Machine-learning estimates, not calculations

K(100) on a TaN(11-20) [P-6m2] substrate | ML-predicted r²SCAN+rVV10 | ideal work of separation (W_sep): 1.23 J/m2
MoB(001) on a Co2B(211) substrate | ML-predicted r²SCAN+rVV10 | ideal work of separation (W_sep): 4.95 J/m2
YGe(010) on a WSe2(0001) substrate | ML-predicted r²SCAN+rVV10 (remark: this method failed a lab check: work of separation) | ideal work of separation (W_sep): 0.95 J/m2
Nb(110) deposited on SrMoO4(001) (scheelite structure) | ML-predicted r²SCAN+rVV10 (remark: this method failed a lab check: a work of adhesion's change between two substrates) | separation work: 1.88 J/m2
La2Sn2O7(100) on a RbF(100) substrate | ML-predicted r²SCAN+rVV10 | ideal work of separation (W_sep): 0.41 J/m2
PtTe(0001) on an YZn(110) substrate | ML-predicted r²SCAN+rVV10 | ideal work of separation (W_sep): 1.91 J/m2
Cs2GeF6(110) on a GaO2H(100) substrate | ML-predicted r²SCAN+rVV10 | ideal work of separation (W_sep): 0.38 J/m2
Pd(001) deposited on Ca-terminated CaTiO3(010) (orthorhombic perovskite structure) | ML-predicted r²SCAN+rVV10 (remark: this method failed a lab check: a work of adhesion's change between two substrates) | separation work: 1.39 J/m2
Mg(10-10) on a LiBr(100) substrate | ML-predicted r²SCAN+rVV10 (remark: this method failed a lab check: work of separation) | ideal work of separation (W_sep): 0.23 J/m2
GdScO3(001) on a LaCrO3(001) substrate | ML-predicted r²SCAN+rVV10 | ideal work of separation (W_sep): 3.29 J/m2
BaO2(110) on a CdCN2(01-12) substrate | ML-predicted r²SCAN+rVV10 | ideal work of separation (W_sep): 0.58 J/m2
Cmcm ScGe2(010) on I-42d CuInTe2(110) | ML-predicted r²SCAN+rVV10 (remark: this method failed a lab check: work of separation) | ideal work of separation (W_sep): 1.23 J/m2
In(110) on a TbAsO4(110) substrate | ML-predicted r²SCAN+rVV10 (remark: this method failed a lab check: work of separation) | ideal work of separation (W_sep): 0.53 J/m2
Fm-3m LaSb(100) on I-42m V3S(110) | ML-predicted r²SCAN+rVV10 | ideal work of separation (W_sep): 1.7 J/m2
PtCoO2(01-12) on a FeSe2(010) substrate | ML-predicted r²SCAN+rVV10 (remark: this method failed a lab check: work of separation) | ideal work of separation (W_sep): 0.94 J/m2
Zn(0001) on a NbAs(101) substrate | ML-predicted r²SCAN+rVV10 | ideal work of separation (W_sep): 1.76 J/m2